Machine-learning estimates, not calculations

Compound, System, Method, Result
baddeleyite-type hafnia, Br_{O}-Cd_{Hf} associate, ML-HSE, Eb (isolated defects minus complex) for Fermi level at the host's own trapped hole's level 1.19 eV
β-gallium(III) oxide, Li_{Ga}-Y_{Ga} associate, estimated HSE, Eb (isolated defects minus complex) for (Li_{Ga}–Y_{Ga})′′ from Li_{Ga}′′ + Y_{Ga}× 0.2 eV
bixbyite indium(III) oxide, Ca_{In}-N_{i} associate, estimated HSE, Eb (isolated defects minus complex) for Fermi level at the host's own trapped hole's level 1.15 eV